Rough figures, taken from calculations and perturbed at random

approximate HSE06 gives Si on the C sublattice paired with the B-on-C substitution at nearest-neighbour distance in 4H-SiC a charge-conserving binding energy for B_C(-1) + Si_C(0) → B_C–Si_C(-1) of 0.04 eV.

approximate HSE06 gives a single F interstitial directly beside substitutional As on the Si site in diamond cubic Si (Fd-3m) a Fermi-level-dependent binding energy at the valence band's top of -0.3 eV.